- Fe2CuGe2 (Pmma), (011) surface: ML-DFT-r2SCAN work function Φ 4.60 eV
- Sr2Sb (No. 164), (01-13)-oriented surface: ML-r2SCAN+rVV10 work function Φ 2.57 eV
- SnPa2Th2N4Te (No. 123), (001)-oriented surface: ML-DFT-r2SCAN work function Φ 4.59 eV
- Co16Nb6Si7 (No. 225), (100)-oriented surface: ML-DFT-r2SCAN work function Φ 4.58 eV